Within ML-r²SCAN+rVV10 with HSE06 band edges, Co₂Al₉(001)/KYS₂(101̄4) (remark: this method failed a lab check) is found to have an electron Schottky barrier of 0.69 eV.
1L ZrS₂ on a V(110) electrode was studied in ML-r²SCAN+rVV10 with HSE06 band edges (remark: this method failed a lab check), where its electron Schottky barrier equals 0.66 eV.
Within ML-DFT-r2SCAN, Pt₄Ga₃Si₅(110) surface [P4̄3m] is found to have a surface formation energy of 1.21 J/m².
Ti(0001) on LiF(110) (rock salt structure) was studied in ML-r²SCAN+rVV10 with HSE06 band edges, where its electron Schottky barrier equals 4.50 eV.
Pr₅Sn₃As₇Se₇ [Cmmm] was studied in ML-DFT-r2SCAN, where its bulk modulus equals 63 GPa.
NiCuGa [Cm] was studied in ML-DFT-r2SCAN, where its predicted electronic band gap equals 0.00 eV.
the SnO₂(100)/rhombohedral Ga₂O₃(0001) heterointerface was studied in ML-r²SCAN+rVV10 with HSE06 band edges, where its ΔEv (SnO₂ relative to Ga₂O₃) equals -1.44 eV.
Ta₃B₄/Si(111) was studied in ML-DFT-r2SCAN, where its interfacial energy equals 1.64 J/m².
The (010) surface of GeSn2Se4 [P212121] (from the bulk band edges) was studied in ML-DFT-HSE06, where its ionization energy equals 5.42 eV.
Magnesium substituting for gallium in ordered Ga₀.₅Al₀.₅Sb [I4̄2d] was studied in ML-DFT-HSE06 (remark: further charges may be stable), where its trap level Et − Ev (0/-) equals 0.01 eV.
amorphous SiO2/HfO2 with an oxide layer of 75% La and 25% P was studied in ML-DFT-r2SCAN (remark: a learned potential made the glass; this method failed a lab check; the HfO2 is largely crystalline), where its ΔVT equals -0.558 V.
A neutral O vacancy in AgCaMn4Cr4Si5O20(AsO4) [I-4c2] (O-rich) was studied in ML-r²SCAN+U, where its energy of formation equals 2.99 eV.
Within ML-DFT-r2SCAN, ordered LaSn₂.₅Ge₀.₅ [I4mm] is found to have a ΔEf of -0.49 eV per atom.
The dilute limit of Cr doping in La [P6₃/mmc] was studied in ML-DFT-r2SCAN, where its dissolution energy from the elemental solute equals 0.95 eV.
Within ML-r²SCAN and r²SCAN+rVV10, Cs2RbLiY4Se8 [C2/c] is found to have a high-frequency dielectric constant ε∞ of 5.12.
Ta₂Mo₂C₃ [P6₃/mmc] was studied in ML-DFT-r2SCAN, where its shear modulus G equals 163 GPa.
Within ML-DFT-r2SCAN, Y₁₆TiV₃Co₂₀(111) surface [P4/mmm] is found to have a surface formation energy of 1.63 J/m².
Ti₃InGa₂ [P4/mmm] was studied in ML-DFT-r2SCAN, where its shear modulus G equals 73 GPa.
LaAc₃S₆ [P2₁/m] was studied in ML-DFT-HSE06, where its high-frequency dielectric constant ε∞ equals 5.46.
Within ML-DFT-r2SCAN, Er₅Ga₃/SiGe(100) is found to have an interfacial energy of -0.65 J/m².
The dilute limit of La doping in Ag was studied in ML-DFT-r2SCAN, where its dissolution energy from the elemental solute equals 0.04 eV.
Within ML-DFT-r2SCAN, YB₁₂/InP(110) is found to have an interfacial energy of 1.63 J/m².
Se on As's site in CuB3As2S2 [P-4m2] (in the growth that favours it most) was studied in ML-r²SCAN with HSE06 band edges (remark: further charges may be stable), where its defect formation energy with EF halfway between the VBM and CBM equals 1.42 eV.
Ag(111) on orthorhombic perovskite-type NaTaO₃(010) was studied in ML-r²SCAN+rVV10 with HSE06 band edges, where its electron Schottky barrier equals 0.78 eV.
amorphous B76Al24 oxide was studied in ML-r²SCAN+rVV10 (remark: a learned potential made the glass), where its density ρ equals 2.07 g cm⁻³.
Within ML-r²SCAN+rVV10, the (01-15) surface of Ag3RuS8 [R-3] is found to have a surface formation energy of 0.64 J/m².
Sr in Pt at 600 K was studied in ML-DFT-r2SCAN, where its ΔG_seg at grain boundaries equals -1.50 eV.
Within ML-r²SCAN+rVV10, AgBeGaSe₃ [Cm] is found to have an isotopically pure average lattice thermal conductivity at 300 K (r2SCAN, BTE) of 3.04 W m-1 K-1.
Gd2NiRh [Pmc21] was studied in ML-DFT-r2SCAN, where its shear modulus G equals 25.7 GPa.
Within ML-r²SCAN+rVV10, Tl(0001)/Ag₂ZnSiO₄(010) (remark: this method failed a lab check) is found to have a separation work of 1.10 J/m².
Within ML-r²SCAN+rVV10, YBO₃(101̄4) surface [R3̄c] is found to have an ionization energy of 6.38 eV.
Within ML-DFT-r2SCAN, H₃₁C₂₁S₄N₅O₁₀(101̄1) surface [P3̄m1] is found to have an ionization energy of 5.63 eV.